orthorhombic La3SbO4F4 (space group Pmm2) by ML-r2SCAN shifted to the HSE06 gap → onset of direct absorption at 1 per μm 5.02 eV
orthorhombic Sc2Ge2O7 (space group Fdd2) by ML-DFT-r2SCAN → estimated least direct gap 4.73 eV